Calculated results with some random noise added

HfO2 (Pca21), Ti on Hf's site next to Y on Hf's site | approximate HSE06 | association energy for Ti_Hf(0) + Y_Hf(0) → Ti_Hf–Y_Hf(0): -0.02 eV
rhombohedral LaAlO3, Hf replacing an Al atom beside Ca on the La site | approximate HSE06 | binding energy when E_F lies at mid-gap: 0.1 eV
4H-SiC, P on Si's site next to interstitial C | approximate HSE06 | binding energy (positive if they attract) (P_Si(+1) + C_i(+2) → P_Si–C_i(+3)): -0.81 eV
rutile GeO2 (P42/mnm), interstitial H beside Sb replacing a Ge atom | approximate HSE06 | reaction energy gain for Sb_Ge(+1) + H_i(+1) → Sb_Ge–H_i(+2): -0.62 eV
wurtzite GaN, one F atom in place of a host N atom with substitutional Ge on the Ga site as its nearest neighbour | approximate HSE06 | binding energy (positive if they attract) (F_N(0) + Ge_Ga(+1) → F_N–Ge_Ga(+1)): 0.99 eV
monoclinic Ga2O3, nearest-neighbor pair of a H interstitial and Mg on the Ga site | approximate HSE06 | equilibrium binding energy at mid-gap: 0.45 eV
rutile SnO2, Al_Sn-F_O complex | approximate HSE06 | fixed-charge binding energy for Al_Sn(0) + F_O(+1) → Al_Sn–F_O(+1): 0.73 eV
C-type Y2O3, Si_Y-V_Y pair | approximate HSE06 (remark: the host may rearrange around Si_Y–v_Y(0)) | binding energy for all-neutral constituents: 4.69 eV
monoclinic ZrO2, Ti_Zr-F_i complex | approximate HSE06 (remark: Ti_Zr–F_i(+1) can rearrange into a lower defect; Ti_Zr–F_i(+1) is lower with its parts further apart; the host may rearrange around Ti_Zr–F_i(+1); a lower state of Ti_Zr–F_i(+1) may be missing; Ti_Zr–F_i can rearrange into a lower defect; F_i(+1) can rearrange into a lower defect; F_i can rearrange into a lower defect) | fixed-charge binding energy for Ti_Zr(0) + F_i(+1) → Ti_Zr–F_i(+1): -0.02 eV
HfZrO4 (Pc), Ga on the Hf sublattice as a nearest neighbour of Si substituting for Hf, an ordered alloy | approximate HSE06 | charge-conserving binding energy for Ga_Hf(-1) + Si_Hf(+1) → Ga_Hf–Si_Hf(0): 0.81 eV
cubic BN, Mg_B-V_N pair | approximate HSE06 (remark: v_N can rearrange into a lower defect) | binding energy (positive if they attract) (Mg_B(-1) + v_N(+1) → Mg_B–v_N(0)): 3.31 eV
antiferrodistortive SrTiO3, O vacancy beside a Fe_Ti substitution | approximate HSE06 (remark: sensitive to the host's soft mode; the perfect host can distort, which the reference lacks) | binding energy at E_F = the conduction band's bottom: 0.74 eV
anatase TiO2, F on O's site next to Y on Ti's site | approximate HSE06 | pair binding energy at total charge 0: 0.67 eV
wurtzite AlN, 1NN complex of Ga occupying one Al site with a vacant N site | approximate HSE06 | fixed-charge binding energy for Ga_Al(0) + v_N(-1) → Ga_Al–v_N(-1): 0.96 eV
bixbyite In2O3, F on O's site next to N on O's site | approximate HSE06 | binding energy (positive if they attract) (Fermi level at mid-gap): -0.4 eV
In0.5Ga0.5As, with In and Ga in alternate (001) planes (the real alloy is mostly random), Te-on-As substitution immediately neighbouring Si at a site normally held by In | approximate HSE06 | binding energy with the Fermi level at the conduction band's bottom: -0.22 eV
zinc-blende GaP, nearest-neighbor pair of a V_Ga vacancy and a Si_Ga substitution | approximate HSE06 (remark: Si_Ga–v_Ga can rearrange into a lower defect; v_Ga can rearrange into a lower defect) | fixed-charge binding energy for Si_Ga(+1) + v_Ga(-3) → Si_Ga–v_Ga(-2): 0.89 eV
corundum (Al2O3), Cl_O-Zn_Al pair | approximate HSE06 | charge-conserving binding energy for Cl_O(+1) + Zn_Al(+1) → Cl_O–Zn_Al(+2): 0.71 eV
zinc-blende GaAs, C on the As site paired with Cu at a Ga site | approximate HSE06 | fixed-charge binding energy (q = -2): -0.62 eV
rock-salt MgO, N on O's site next to a vacancy of Mg | approximate HSE06 (remark: N_O–v_Mg can rearrange into a lower defect) | fixed-charge binding energy (q = -1): 1.52 eV
zinc-blende SiGe, P on Si's site next to interstitial H, an ordered alloy | approximate HSE06 (remark: P_Si–H_i(+2) can rearrange into a lower defect; P_Si(+1) can rearrange into a lower defect) | fixed-charge binding energy (q = +2): -0.21 eV
tungstenite (WS2) (P63/mmc), Cl_S-O_S complex | approximate HSE06 | binding energy (Fermi level at mid-gap): 0.07 eV
zircon-type HfSiO4, Al_Si-V_O pair | approximate HSE06 | binding energy (positive if they attract) (Al_Si(-1) + v_O(+2) → Al_Si–v_O(+1)): 1.41 eV
β-Si3N4 (P63/m), O at a N site beside C in place of one Si atom | approximate HSE06 (remark: some electrons of C_Si–O_N(-3) may be the host's own; the host may rearrange around O_N(-1)) | binding energy (attraction positive) for C_Si(-2) + O_N(-1) → C_Si–O_N(-3): 1.41 eV
crystalline InGaZnO4, with Ga and Zn ordered in rows, nitrogen substituting for oxygen next to nitrogen in place of one oxygen atom | approximate HSE06 | binding energy (positive if they attract) (N_O(-1) + N_O(-1) → N_O–N_O(-2)): -0.34 eV
diamond (C), Al on C's site next to Si on C's site | approximate HSE06 | binding energy (positive if they attract) (Al_C(+1) + Si_C(0) → Al_C–Si_C(+1)): 1.31 eV
diamond cubic Si, As on the Si sublattice directly beside one F atom in an interstitial position | approximate HSE06 | binding energy with the Fermi level at the conduction band's bottom: 0.77 eV
α-quartz SiO2, Al_Si-Na_i pair | approximate HSE06 | E_B (neutral): 7.31 eV
bulk 2H-MoS2, P on S's site next to W on Mo's site | approximate HSE06 | binding energy at E_F = mid-gap: -0.02 eV
bulk 2H-WSe2, Mo at a W site next to the W vacancy | approximate HSE06 | binding energy (attraction positive) for Mo_W(0) + v_W(-2) → Mo_W–v_W(-2): 0.2 eV